Estimates, from a fitted model

Columns: ML-estimated band-gap energy [eV]; ML-estimated shear modulus G [GPa]
S8Se2VY: 1.4 11
Bi2Cs2S10Si3: 2.1 13
Se5Y2Zr [Pnma, No. 62]: 1.1 37
Ce2CuRbSe4: 1.6 19
MnO6PdTe [P-31c, No. 163]: 1.3 67
AlCo3InO15Rh6: 1.8 65
AsKNi: 0.35 17
CsBiTe2: 0.54 14
LuAl0.03Br2.97: 5.1 10
BaLaTe3 [P212121, No. 19]: 1.1 18
CuGeInO4: 2.5 43
Al2BaGeSe6 [R3, No. 146]: 2.5 18
Cu1.76Co0.24O: 2.3 15
La2O4Sn: 3.1 35
AgAlI4: 4.0 6.1
F6NaRbZn: 2.5 13
BC6CoK3N7: 4.7 12
Rb3MnGa3Te8: 1.4 10
K3Nb2BiSe11: 1.4 11
Bi0.97Y0.03FeO3 [R3c, No. 161]: 2.3 43
Ag2Na6Sc2Se13Si3: 2.0 16
Zn2.68Cd0.32P2: 1.2 35
Eu3NdMnO8: 2.2 71
GeLi2MgSe4: 2.3 15